Surrogate-model predictions

Q: What does ML-estimated r²SCAN+rVV10 give for fcc Co(111) on top of RuGa₂(001) (remark: this method failed a lab check: work of separation)?
A: The work of separation is 3.68 J/m^2.

Q: What does ML-estimated r²SCAN+rVV10 give for P63/mmc Os(0001) on P6/mmm MgB2(10-11)?
A: The work of separation is 3.88 J/m^2.

Task: estimate the ML-estimated r²SCAN+rVV10 result for Fm-3m LaMg3(110) on Fm-3m Yb(100).
Answer: work of separation 1.64 J/m^2

Task: estimate the ML-estimated r²SCAN+rVV10 result for CoSi(110) on top of Pd₃S(001).
Answer: work of separation 3.12 J/m^2

Task: estimate the ML-estimated r²SCAN+rVV10 result for tetragonal MoO₂(001) on top of La₂O₂S(0001) (remark: this method failed a lab check: work of separation).
Answer: work of separation 1.28 J/m^2

Q: What does ML-estimated r²SCAN+rVV10 give for Ir(111) on ZrO₂(001) (tetragonal zirconia structure) (remark: this method failed a lab check: a work of adhesion's change between two substrates)?
A: The work of separation is 1.44 J/m^2.

Q: What does ML-estimated r²SCAN+rVV10 give for ScPt(110) on top of Ti₂Se(110)?
A: The work of separation is 2.64 J/m^2.

Task: estimate the ML-estimated r²SCAN+rVV10 result for PdCoO₂(0001) on top of Sr₂Si(001) (remark: this method failed a lab check: work of separation).
Answer: work of separation 3.54 J/m^2

Q: What does ML-estimated r²SCAN+rVV10 give for SnNb₂O₆(100) on top of trigonal SiO₂(10-10)?
A: The work of separation is 2.03 J/m^2.

Task: estimate the ML-estimated r²SCAN+rVV10 result for Co₂MnGe(110) on top of Pd₂Si(10-10).
Answer: work of separation 3.32 J/m^2

Task: estimate the ML-estimated r²SCAN+rVV10 result for Ni₃P(110) on top of Cr₃C₂(101).
Answer: work of separation 3.45 J/m^2

Q: What does ML-estimated r²SCAN+rVV10 give for Ba₂Bi₂O₅(011) on top of AgInO₂(11-20)?
A: The work of separation is 1.21 J/m^2.

Q: What does ML-estimated r²SCAN+rVV10 give for Pt(111) on top of NdCuS₂(001) (remark: this method failed a lab check: work of separation)?
A: The work of separation is 1.93 J/m^2.

Task: estimate the ML-estimated r²SCAN+rVV10 result for Ni(111) on top of Hf₃AlN(010).
Answer: work of separation 4.79 J/m^2

Q: What does ML-estimated r²SCAN+rVV10 give for Ca₃WO₆(001) on top of CrN(100)?
A: The work of separation is 2.03 J/m^2.

Q: What does ML-estimated r²SCAN+rVV10 give for Pa(110) on top of SnO₂(101) (remark: this method failed a lab check: work of separation)?
A: The work of separation is 6.49 J/m^2.

Task: estimate the ML-estimated r²SCAN+rVV10 result for Ta₅Si₃(101) on top of Al(111).
Answer: work of separation 3.15 J/m^2

Task: estimate the ML-estimated r²SCAN+rVV10 result for Pm-3m ScPt3(100) on Pm-3m ThTe(111).
Answer: work of separation 3.95 J/m^2

Q: What does ML-estimated r²SCAN+rVV10 give for P-3m1 Ag2BaS2(10-11) on R-3m KLuS2(0001)?
A: The work of separation is 0.47 J/m^2.

Q: What does ML-estimated r²SCAN+rVV10 give for CoGe₂(110) on top of Y₂C(0001)?
A: The work of separation is 3.24 J/m^2.

Q: What does ML-estimated r²SCAN+rVV10 give for Ir(111) on top of TiO(001)?
A: The work of separation is 3.99 J/m^2.

Q: What does ML-estimated r²SCAN+rVV10 give for P6/mmm TaB2(10-11) on I4/mmm Pt2Si(112)?
A: The work of separation is 2.71 J/m^2.

Q: What does ML-estimated r²SCAN+rVV10 give for P63/mmc NiAs(10-10) on P21/c HfO2(10-1) (remark: this method failed a lab check: work of separation)?
A: The work of separation is 0.59 J/m^2.

Task: estimate the ML-estimated r²SCAN+rVV10 result for Sr(001) on Mo₂B(101) (CuAl2 type) (remark: this method has passed no lab check, and failed one on pairs that react).
Answer: work of separation 2.05 J/m^2